Compound & Symmetry & Method & Imaginary part of the dielectric constant due to interband transitions at 2 eV \\
\hline
HfZrPtAg & #99 & ML-r²SCAN & 20.7 \\